A fitted model's guesses for real and hypothetical materials.

MgGaCrS<sub>4</sub> in Imma, no. 74, at 300 K by ML-r²SCAN => lattice thermal conductivity κ<sub>pure</sub> of isotopically pure material 7.9 W m⁻¹ K⁻¹
Y<sub>2</sub>Si<sub>4</sub>O<sub>11</sub> in C2/m, no. 12, yttrium–silicon anti-site defect pair, charge: 0 by ML-r²SCAN => total energy change on exchanging the positions of two nearby atoms 4.18 eV